{"compound": "HoCuAs2", "space_group": "P4/nmm", "method": "ML-r²SCAN", "V/N [Å^3/atom]": 18.4}
{"compound": "molybdenum dihydride", "space_group": "Fm-3m", "method": "ML-r²SCAN", "V/N [Å^3/atom]": 7.69}